Machine-learning estimates for possibly hypothetical materials (not simulated directly)

Calculations on La1 Mg1 Mn1 Mo1 O6 [Pc, no. 7] with ML-r2SCAN+U yield a predicted ∂Eg/∂(ln V) of 3.1 eV. With ML-DFT (r2SCAN), we obtain for NiPdAu2 [P4/mmm] an elastic stiffness constant C11 of 209 GPa. Calculations on Ba8 Ge1 Sb3 Te4 [R-3m, no. 166] with ML-DFT (r2SCAN) yield an imaginary dielectric function ε2 (interband only) at 1 eV of 1.5. With ML-r2SCAN+rVV10 shifted to the HSE06 gap, we obtain for Br4 Ca8 N1 P3 [R-3m, no. 166] a predicted optical absorption onset relative to Eg of 0.12 eV. With ML-DFT (r2SCAN), we obtain for Mg3 Pd2 Rh1 [P4/mmm, no. 123] a N(EF) with SOC of 0.27 per eV per atom. Calculations on Ge1 Po1 Y2 [C2/m, no. 12] with ML-r2SCAN+rVV10 yield a real permittivity ε′ at 633 nm of 8. Calculations on La6 Sb3 Si1 Te4 Zn2 [P1, no. 1] with ML-r2SCAN+rVV10 yield a mass per unit volume of 6.2 g/cm^3. Calculations on Mn1 Si1 Zr2 [Amm2, no. 38] with ML-DFT (r2SCAN) yield an imaginary dielectric function ε2 (interband only) at 0.75 eV of 40. With ML-DFT (r2SCAN), we obtain for C5 Hf6 O1 [C2/m, no. 12] a volume-normalised absorption cross-section of a small spherical particle in water over 400–700 nm of 14 μm²/μm³. With ML-r2SCAN and r2SCAN+rVV10, we obtain for C6H5O4N2F [P21/c, no. 14] a frequency of the highest polar LO mode of 3416 1/cm. With ML-hybrid DFT (HSE06), we obtain for Ba4 Ge3 O11 [P-1, no. 2] a predicted fundamental gap including spin–orbit effects of 5.1 eV. With ML-DFT (r2SCAN), we obtain for BaIn2GeS6 [P1] a Debye temperature from the first moment of the phonon density of states of 369 K.